A fitted model's guesses (not calculations):

1. zinc tungsten oxide Zn$_3$WO$_6$ [R$\bar{3}$, No. 148]: ML-r²SCAN static k value 33.5
2. Na$_2$LaO(PO$_4$) [I$\bar{4}$2d, No. 122]: ML-PBE0 static k value 12.8
3. gallium phosphide GaP$_5$ [Pna2$_1$, No. 33]: ML-r²SCAN static k value 15.2
4. hafnium titanium oxide HfTi$_2$O$_6$ [Pbcn, No. 60]: ML-HSE06 static k value 45.7
5. SrAgTeF [P4/nmm, No. 129]: ML-r2SCAN and r2SCAN+rVV10 static k value 13.3
6. Mg$_3$Ti$_3$Al$_4$Ga$_2$O$_{18}$ [Cc, No. 9]: ML-r²SCAN static k value 16.9
7. lithium beryllium indium telluride LiBe$_2$InTe$_4$ [I$\bar{4}$2m, No. 121]: ML-r2SCAN and r2SCAN+rVV10 static k value 9.2
8. barium vanadium oxide BaV$_2$O$_6$ [Pnma, No. 62]: ML-HSE06 static k value 17.4